| compound | symmetry | case | functional | remark | result |
|---|---|---|---|---|---|
| AtO8RbS2 | C2/m, #12 | - | ML-DD-RSH-CAM with spin-orbit coupling | - | estimated bandgap 6.30 eV |
| Cr5Ge3 | P63/mcm, #193 | - | ML-r2SCAN | - | mean linear CTE at 300 K 15.7 ppm/K |
| melt-quenched amorphous Si0.84La0.16Ox | - | - | ML-r2SCAN | a learned potential made the glass | energy of formation -3.04 eV per atom |
| B6Mg2Ni21 | Fm-3m, #225 | - | ML-r2SCAN | - | formation energy from the elements -0.27 eV per atom |
| GdLiSSe | R3m, #160 | (01-18) facet, from the bulk band edges | ML-r2SCAN | - | ionization potential 5.40 eV |
| magnesium germanium nitride | Pna21, #33 | tellurium replacing magnesium (Te_Mg), at the allowed chemical potentials that minimize its formation energy | ML-r2SCAN with HSE06 band edges | further charges may be stable | defect formation energy with E_F halfway between the VBM and CBM 4.96 eV |
| Be3Mo4O21W2 | P2/c, #13 | fluorine replacing oxygen (F_O) | ML-HSE06 | further charges may be stable | charge-state transition level (1+/0) referenced to the VBM 3.32 eV |
| TlZrF7 | Fm-3m | - | ML-HSE06 | - | estimated bandgap 5.54 eV |
| melt-quenched amorphous C0.85Si0.07N0.06O0.02 (3.003 g/cm3) | - | - | ML-r2SCAN+rVV10 | a learned potential made the glass | modulus of elasticity in tension 522 GPa |
| melt-quenched amorphous silicon aluminum oxynitride (Si0.86Al0.14O0.628N0.868) | - | - | ML-r2SCAN+rVV10 | a learned potential made the glass | density (d) 2.86 g/cc |
| hexagonal MoTe2(0001) covered by AgScO2(01-12) | - | - | ML-r2SCAN+rVV10 | this method failed a lab check | W_sep 0.46 J/m^2 |
| FeIr2Sn7 | I4/mmm, #139 | (211) facet | an ML model of the study of adsorption in HSE06+D4 (starting from r2SCAN's structures) | - | CH3 adsorption energy (HSE06+D4) 0.46 eV |
| Pd2Ti4Y | P-3m1, #164 | - | ML-r2SCAN | - | estimated bandgap 0.00 eV |
| Cl26Sb3Tl3Zn4 | C2, #5 | (110) facet | ML-r2SCAN | - | ionization potential 7.63 eV |
| Ge18H16Te22 | P-1, #2 | neutral germanium vacancy (V_Ge), Ge-rich regime | ML-r2SCAN+rVV10 | - | formation energy 0.39 eV |
| CdSnSbP | I212121 | - | ML-r2SCAN+rVV10 | without LO-TO splitting | highest phonon wavenumber at q = 0 (without LO–TO splitting) 312 cm^-1 |